# Properties predicted by machine learning for known or invented materials

amorphous La2O3-SiO2-Nb2O5 (32.9 mol% La2O3 and 7 mol% Nb2O5, balance SiO2); ML-r2SCAN+rVV10 (remark: a learned potential made the glass); mean cation coordination number: 5.8
amorphous Y0.95Al0.05O1.5; ML-r2SCAN+rVV10 (remark: a learned potential made the glass); mean cation coordination number: 6.0